A fitted model's guesses for real and hypothetical materials.

crystal, space group, functional, hyperbolic window width [eV]
Ba2Au7In, P-4m2, ML-r²SCAN, 0.000
Y2PtAl2, C2/m, ML-r²SCAN, 0.000
Y6Ca5Cd, Immm, ML-r²SCAN, 0.000
LuSc7Nb4Si8, P4mm, ML-r²SCAN, 0.000
Y3AuZn2, P4/mmm, ML-r²SCAN, 0.000
GaNi2Si2, I4/mmm, ML-r²SCAN, 0.000
La2Zn3MnGa4, P-4m2, ML-r²SCAN, 0.000
HfTa2Ga2, P4/mbm, ML-r²SCAN, 0.000
CuCd3, P6_3/mmc, ML-r²SCAN, 0.000
LaAu11Zn, C2/m, ML-r²SCAN, 0.000
YSr2Zn2Ge2, R-3m, ML-r²SCAN+rVV10, 0.000
Sc2RuB6, Pbam, ML-r²SCAN, 0.000
CuAg2Po6O3, R-3m, ML-r²SCAN+rVV10, 0.023
RhPt2Cu, R-3m, ML-r²SCAN, 0.000
Ta2NbGaBe8, P6/mmm, ML-r²SCAN, 0.000
Zr6Ti3Cu10Si6Rh4, I4/mmm, ML-r²SCAN, 0.000
Nb4GaGeC2, P-6m2, ML-r²SCAN, 0.000
Mn2ZnFe2Ni8Rh3, P-3m1, ML-r²SCAN, 0.000
SrRhZn2Ag, P4/mmm, ML-r²SCAN, 0.000
Ni2Pd4GaSn, R-3m, ML-r²SCAN, 0.000
Mn3Co2CuTe6Se2, I4mm, ML-r²SCAN, 0.000
Ca2LaZn9Ag3Au4, P-4m2, ML-r²SCAN, 0.000
Si3Bi2, R-3c, ML-r²SCAN+rVV10, 0.001
TiFeIrZn, I-4m2, ML-r²SCAN, 0.000
Sc5Al12Cr15, I4/mcm, ML-r²SCAN, 0.000
Ca3Zn2Sn, P4/mmm, ML-r²SCAN, 0.000
La2Ag4InAl, I4, ML-r²SCAN, 0.000
Sc4SiO3, I4/mmm, ML-r²SCAN, 0.000
MoIn, P4/nmm, ML-r²SCAN, 0.001
Sn3TlAs4, Cmmm, ML-r²SCAN+rVV10, 0.000
Mn3Si2Ni2Pd12Pt12, P-4, ML-r²SCAN, 0.000
CuPd3Zn4, P4/mmm, ML-r²SCAN, 0.000